Approximate values: calculated results with some random noise added.

We report the approximate HSE metastable charge-state transition level (2-/3-) under the CBM for an Y–Si defect pair ($\mathrm{Y_{Hf}}$–$\mathrm{Si_{Hf}}$) in polar orthorhombic hafnium oxide (Pca2$_1$, orthorhombic) as about 0.61 eV.
Property: metastable charge-state transition level (-/2-) under the CBM; system: a N–F defect pair ($\mathrm{N_{O}}$–$\mathrm{F_{O}}$) in alpha-alumina; approximate HSE value: about 1.19 eV.
The approximate HSE functional places the metastable charge-state transition level (+/0) under the CBM for a S–N defect pair ($\mathrm{S_{O}}$–$\mathrm{N_{O}}$) in monoclinic hafnium oxide (remark: a level of N_O–S_O may be missing) at about 1.9 eV.
The approximate HSE prediction for the metastable charge-state transition level (0/-) under the CBM of a vacancy–Sb defect pair ($\mathrm{Vac_{Sn}}$–$\mathrm{Sb_{Sn}}$) in tetragonal rutile tin dioxide (remark: the host may rearrange around Sb_Sn–v_Sn(0); Sb_Sn–v_Sn can rearrange into a lower defect) is 0.46 eV.
For N on O's site next to Si on Al's site in rhombohedral LaAlO3 (R-3c), we find the approximate HSE metastable charge-state transition level (2+/+) under the CBM to be 4.37 eV.
Approximate HSE | a Cu–Ba defect pair ($\mathrm{Cu_{i}}$–$\mathrm{Ba_{Hf}}$) in monoclinic hafnium oxide | metastable charge-state transition level (2-/3-) under the CBM | 0.95 eV
Question: For the H interstitial ($\mathrm{H_{i}}$) in zirconium silicate (ZrSiO$_4$) (I4$_1$/amd, tetragonal), what is the metastable charge-state transition level (+/0) under the CBM in approximate HSE? Answer: about 1.05 eV.
For a Si vacancy defect ($\mathrm{Vac_{Si}}$) in zircon-type hafnium silicate (remark: v_Si can rearrange into a lower defect), the metastable charge-state transition level (-/2-) under the CBM expected from approximate HSE is 3.88 eV.
Applied to a vacancy–C defect pair ($\mathrm{Vac_{O}}$–$\mathrm{C_{O}}$) in beta-gallium oxide (C2/m, monoclinic) (remark: C_O–v_O(+6) may not be converged; the host may rearrange around C_O–v_O(+6)), approximate HSE gives the metastable charge-state transition level (6+/5+) under the CBM as 2.15 eV.
System: the H interstitial ($\mathrm{H_{i}}$) in rhombohedral perovskite lanthanum aluminate; functional: approximate HSE; metastable charge-state transition level (+/0) under the CBM: 0.30 eV.
Approximate HSE | a F–C defect pair ($\mathrm{F_{O}}$–$\mathrm{C_{O}}$) in α-quartz silica (remark: C_O–F_O(+1) has rearranged away from the named sites) | metastable charge-state transition level (2+/+) under the CBM | about 6.6 eV
For an As–Ag defect pair ($\mathrm{As_{Te}}$–$\mathrm{Ag_{Cd}}$) in cadmium telluride (CdTe) (remark: the host may rearrange around Ag_Cd–As_Te(0); a lower state of Ag_Cd–As_Te(+1) may be missing), the metastable charge-state transition level (+/0) under the CBM at the approximate HSE level of theory is about 1.21 eV.
Turning to a Sn–Si defect pair ($\mathrm{Sn_{Zn}}$–$\mathrm{Si_{Zn}}$) in zinc oxide (ZnO), the approximate HSE metastable charge-state transition level (3+/2+) under the CBM amounts to 1.71 eV.
Within the approximate HSE approximation, the metastable charge-state transition level (-/2-) under the CBM for Zn on Ga's site next to a vacancy of Ga in zinc-blende GaSb (F-43m) takes the value about 0.53 eV.
For a vacancy–Ta defect pair ($\mathrm{Vac_{Zr}}$–$\mathrm{Ta_{Zr}}$) in monoclinic zirconia (P2$_1$/c, monoclinic), approximate HSE gives the metastable charge-state transition level (-/2-) under the CBM as 3.0 eV.
At the approximate HSE level, the metastable charge-state transition level (0/-) under the CBM for B on C's site next to interstitial C in 4H-SiC (P63mc) is about 0.9 eV.
The approximate HSE prediction for the metastable charge-state transition level (-/2-) under the CBM of a Si–Ge defect pair ($\mathrm{Si_{Zr}}$–$\mathrm{Ge_{Zr}}$) in baddeleyite (zirconia) is 2.34 eV.
